Formula, Method, Remark, Predicted Tauc band gap [eV]
amorphous HfOxNy (N/(N+O) = 0.11), ML-r2SCAN with HSE06's shift, a learned potential made the glass; this method failed a lab check, 4.30
amorphous Ga10In32Te58, ML-r2SCAN with HSE06's shift, a learned potential made the glass; this method failed a lab check, 0.88
"amorphous HfO2-Y2O3-Ga2O3 (24.5 mol% Y2O3 and 15.4 mol% Ga2O3, balance HfO2)", ML-r2SCAN with HSE06's shift, a learned potential made the glass; this method failed a lab check, 5.28
amorphous Si0.8Zn0.2OxNy (N/(N+O) = 0.39), ML-r2SCAN with HSE06's shift, a learned potential made the glass; this method failed a lab check, 4.49
"amorphous MgO-Ta2O5-HfO2 (23.5 mol% Ta2O5 and 19.8 mol% HfO2, balance MgO)", ML-r2SCAN with HSE06's shift, a learned potential made the glass; this method failed a lab check, 5.01
"amorphous ZnO-ZrO2-Al2O3 (47.7 mol% ZrO2 and 3.6 mol% Al2O3, balance ZnO)", ML-r2SCAN with HSE06's shift, a learned potential made the glass; this method failed a lab check, 4.65
amorphous Ag5As39S56, ML-r2SCAN with HSE06's shift, a learned potential made the glass; this method failed a lab check, 1.77
amorphous Si50Ca41Zr9 oxide, ML-r2SCAN with HSE06's shift, a learned potential made the glass; this method failed a lab check, 5.89
"amorphous SiO2-GeO2-SrO (28 mol% GeO2 and 21 mol% SrO, balance SiO2)", ML-r2SCAN with HSE06's shift, a learned potential made the glass; this method failed a lab check, 5.44
"amorphous Al2O3-GeO2-ZrO2 (27.4 mol% Al2O3 and 19.1 mol% ZrO2, balance GeO2)", ML-r2SCAN with HSE06's shift, a learned potential made the glass; this method failed a lab check, 4.99
amorphous W0.59Si0.41OxNy (N/(N+O) = 0.06), ML-r2SCAN with HSE06's shift, a learned potential made the glass; this method failed a lab check, 3.96
amorphous Ga32Ge37Te31, ML-r2SCAN with HSE06's shift, a learned potential made the glass; this method failed a lab check, 0.67
"amorphous SiO2-Al2O3-CaO (20.5 mol% Al2O3 and 19.3 mol% CaO, balance SiO2)", ML-r2SCAN with HSE06's shift, a learned potential made the glass; this method failed a lab check, 6.55
"amorphous SnO2-Ga2O3-GeO2 (28.2 mol% Ga2O3 and 14.1 mol% GeO2, balance SnO2)", ML-r2SCAN with HSE06's shift, a learned potential made the glass; this method failed a lab check, 2.64
amorphous As29La39Te32, ML-r2SCAN with HSE06's shift, a learned potential made the glass; this method failed a lab check, 1.69
"amorphous SiO2-Nb2O5-B2O3 (17.3 mol% Nb2O5 and 16 mol% B2O3, balance SiO2)", ML-r2SCAN with HSE06's shift, a learned potential made the glass; this method failed a lab check, 4.82
"amorphous SiO2-GeO2-Ga2O3-ZrO2 (24.5 mol% GeO2, 10.6 mol% ZrO2 and 6.4 mol% Ga2O3, balance SiO2)", ML-r2SCAN with HSE06's shift, a learned potential made the glass; this method failed a lab check, 5.71
amorphous Al32Ge36Se32, ML-r2SCAN with HSE06's shift, a learned potential made the glass; this method failed a lab check, 1.36
amorphous Ge23P10Te39Se28, ML-r2SCAN with HSE06's shift, a learned potential made the glass; this method failed a lab check, 0.83
amorphous Al71Si17B12 oxide, ML-r2SCAN with HSE06's shift, a learned potential made the glass; this method failed a lab check, 6.03
amorphous Ta55P24Fe21 oxide, ML-r2SCAN with HSE06's shift, a learned potential made the glass; this method failed a lab check, 4.57
amorphous Al0.93Si0.07OxNy (N/(N+O) = 0.23), ML-r2SCAN with HSE06's shift, a learned potential made the glass; this method failed a lab check, 4.85
"amorphous Al2O3-CaO-SiO2 (31.9 mol% SiO2 and 22.7 mol% Al2O3, balance CaO)", ML-r2SCAN with HSE06's shift, a learned potential made the glass; this method failed a lab check, 5.96
amorphous Si0.73B0.27OxNy (N/(N+O) = 0.85), ML-r2SCAN with HSE06's shift, a learned potential made the glass; this method failed a lab check, 4.48
amorphous W75Hf20Al5 oxynitride with 25% N, ML-r2SCAN with HSE06's shift, a learned potential made the glass; this method failed a lab check, 3.37
amorphous Si0.59Ta0.41OxNy (N/(N+O) = 0.18), ML-r2SCAN with HSE06's shift, a learned potential made the glass; this method failed a lab check, 4.08
amorphous Al64Nb17Au14Zr5 oxide, ML-r2SCAN with HSE06's shift, a learned potential made the glass; this method failed a lab check, 4.18
amorphous Si0.6Hf0.4O2, ML-r2SCAN with HSE06's shift, a learned potential made the glass; this method failed a lab check, 6.13
amorphous Si0.57Ca0.43OxNy (N/(N+O) = 0.23), ML-r2SCAN with HSE06's shift, a learned potential made the glass; this method failed a lab check, 5.37
amorphous Ti0.52Ge0.48O2, ML-r2SCAN with HSE06's shift, a learned potential made the glass; this method failed a lab check, 4.40
amorphous Ge49P13Se22Te16, ML-r2SCAN with HSE06's shift, a learned potential made the glass; this method failed a lab check, 0.45
amorphous Zr0.53Si0.47OxNy (N/(N+O) = 0.3), ML-r2SCAN with HSE06's shift, a learned potential made the glass; this method failed a lab check, 3.82